Compound	Theory	n-type Schottky barrier height [eV]
nickel(001)/lanthanum gallate (120) (orthorhombic perovskite structure) interface	ML-r2SCAN+rVV10 with HSE06 band edges	2.4